Estimated by a model fitted to DFT

| Formula | Functional | Remark | Interfacial work of separation [J/m²] |
|---|---|---|---|
| YH2 (110) on a FeAl6 (001) substrate | ML-r2SCAN+rVV10 | - | 1.9 |
| InN (10-10) on a BeTe (100) substrate | ML-r2SCAN+rVV10 | - | 2.1 |
| CuGaSe2 (110) on a Ca3AsN (100) substrate | ML-r2SCAN+rVV10 | - | 0.8 |
| FeAl3Si2 (001) on a Ba2ZnN2 (001) substrate | ML-r2SCAN+rVV10 | this method failed a lab check: work of separation | 2.8 |
| Mo2C (101) on a MnBi (10-10) substrate | ML-r2SCAN+rVV10 | - | 2.6 |
| P6322 Ni3N(10-11) on P42/m La2Pd2O5(100) | ML-r2SCAN+rVV10 | this method failed a lab check: work of separation | 1.8 |
| B13C2 (01-12) on a Ni3B (010) substrate | ML-r2SCAN+rVV10 | - | 4.9 |
| PbS (110) on an AgGaS2 (101) substrate | ML-r2SCAN+rVV10 | - | 0.7 |
| LaPd3 (100) on a Si (100) substrate | ML-r2SCAN+rVV10 | this method failed a lab check: work of separation | 3.5 |
| Ga (010) on TiSi2 (001) (C49 structure) | ML-r2SCAN+rVV10 | this method has passed no lab check, and failed one on pairs that react | 1.9 |
| LaCuO3 (01-12) on a CaSe (100) substrate | ML-r2SCAN+rVV10 | this method failed a lab check: work of separation | 1 |
| SrBiO3 (10-1) on a PbSe (110) substrate | ML-r2SCAN+rVV10 | - | 1 |
| Ba3Nb2O8 (01-12) on a SrCO3 (001) substrate | ML-r2SCAN+rVV10 | - | 0.9 |
| Pd4S (001) on a PbTe (100) substrate | ML-r2SCAN+rVV10 | this method failed a lab check: work of separation | 1.9 |
| Ba2BiSbO6 (11-20) on a TiS2 (0001) substrate | ML-r2SCAN+rVV10 | - | 0.4 |
| HfRu (100) on a ThN (111) substrate | ML-r2SCAN+rVV10 | - | 5 |
| Re (10-11) on a CdF2 (111) substrate | ML-r2SCAN+rVV10 | this method failed a lab check: work of separation | 1.3 |
| Ce(111) on C(111) (diamond structure) | ML-r2SCAN+rVV10 | this method failed its lab check | 2.2 |
| VTc (100) on a SnO2 (100) substrate | ML-r2SCAN+rVV10 | this method failed a lab check: work of separation | 3.9 |
| ZrGeO4 (112) on a Hf2N2S (0001) substrate | ML-r2SCAN+rVV10 | - | 2.7 |
| P-3m1 TiSe2(0001) on I4/mmm Mn2Au(001) | ML-r2SCAN+rVV10 | - | 1.5 |
| YTaO4 (001) on a Si (110) substrate | ML-r2SCAN+rVV10 | - | 1.2 |
| Fe (100) on a ZnTe (100) substrate | ML-r2SCAN+rVV10 | this method failed a lab check: work of separation | 1.7 |
| K (110) on MgF2 (101) (rutile structure) | ML-r2SCAN+rVV10 | this method failed a lab check: a work of adhesion's change between two substrates | 0.4 |